Q: What does ML-DFT (r2SCAN) give for chromium dissolved at low concentration in face-centered tetragonal indium?
A: The ΔH_sol (elemental solute reference) is 0.83 eV.

Q: What does ML-r²SCAN+U and HSE06 give for BiNi2BAs2O10 in P21/m?
A: The static k value is 12.1.

Task: estimate the ML-r²SCAN+rVV10 on a learned potential's paths result for Fe_i diffusion in monoclinic Fe2CuSe3 in Cc (ion charge: 1, path: the easiest).
Answer: E_mig 0.65 eV

Task: estimate the ML-DFT (r2SCAN) result for monoclinic Nb4CoRu5 (20-1) in C2/m.
Answer: E_surf 2.60 J/m^2

Q: What does ML-r²SCAN+rVV10 with HSE06 band edges give for hexagonal Zr5Ge3 (10-10)/NaCl-type LiH (100) (remark: this method failed a lab check)?
A: The E_c − E_F at the interface is 0.78 eV.

Q: What does ML-DFT (r2SCAN) give for strontium-titanium-lanthanum glass (61 at.% Sr, 26 at.% Ti and 13 at.% La) (remark: a learned potential made the glass; the modulus is about 15% above a fully relaxed glass's)?
A: The Young's modulus is 19.3 GPa.

Q: What does ML-DFT (r2SCAN) give for Zr dissolved in Au at 850 K?
A: The intergranular segregation free energy is -0.18 eV.

Q: What does ML-DFT (r2SCAN) give for trigonal calcium antimonide in P-3m1?
A: The ε_inf is 7.98.